Estimated by a model fitted to DFT

Q: What does estimated r2SCAN give for O hopping via vacancies in SiC (F-43m) (3C, on Si's site, paired with a vacancy of Si, charge 0)?
A: The activation energy for migration is 6.72 eV.